Please note that all values here are machine-learned estimates of the indicated method's results, not actual calculations or measurements. Some random noise has been added.

Density functional theory with surrogate r2SCAN puts the solute segregation energy (energy with the dopant at its preferred interface site less that with it in the semiconductor) for an interstitial Nb atom at the interface of Si(001) with an overlayer of amorphous Zr0.9Y0.1O1.95 (remark: an idealized interface; a learned potential made the glass) at about -0.03 eV.
Density functional theory with surrogate HSE06 puts the defect-pair binding energy (all species neutral, positive for attraction) for a single Y atom replacing La paired with Ga at a site normally held by La at nearest-neighbour distance in La2O3 at about 0.6 eV.
For a system consisting of one Zn atom in an interstitial position attached to the vacancy-centred B2V cluster in Si, the surrogate HSE06 sequential binding energy (energy with which the preformed neutral cluster holds one further neutral interstitial) is 4.0 eV.
For a complex of Ca on the Ge sublattice and a substitutional Ni atom at nearest-neighbour separation in Ge, the surrogate HSE06 binding energy (cost of moving the two defects far apart, all species neutral) is 1.51 eV.
Next is the Ru_i defect sitting between the HfIr3 film and the Si(111) surface (remark: an idealized interface), where surrogate r2SCAN puts the segregation energy (negative when the best interface site is more stable than a site inside the semiconductor) at -2.0 eV.
For reference, the surrogate r2SCAN minimum segregation energy (interface minus semiconductor interior, at the most favourable site) for Sn occupying one Ge site at the interface that Ge(001) forms with Ni2Ge (remark: an idealized interface) is 0.0 eV.
Q: What is the surrogate HSE06 binding energy for one Sc atom in an interstitial position next to interstitial Au in WSe2 (P63/mmc) (remark: all defects neutral)? A: about 1.1 eV.
With surrogate r2SCAN+rVV10, the work of separation after relaxation for a layer of NiAl(110) on a substrate of rhenium diboride-type ReB2(11-20) with C at a dose of 5.3e14 cm^-2 sandwiched between them (remark: this method has passed no lab check, and failed one on pairs that react) is 4.0 J/m2.
If you need the pair binding strength (energy by which the neutral pair lies below its separate neutral constituents) for the 1NN complex of one B atom in an interstitial position with the Al_i defect in Cu2O (Pn-3m), surrogate HSE06 gives 1.91 eV.
Next is the In2C2V cluster in silicon, where surrogate HSE06 puts the total binding energy (fully separated minus clustered, neutral charge states throughout) at 3.69 eV.
Checked the surrogate HSE06 neutral-pair binding energy for vanadium on a host lattice site with substitutional Bi as its nearest neighbour in Si (Fd-3m) and got 1.7 eV.
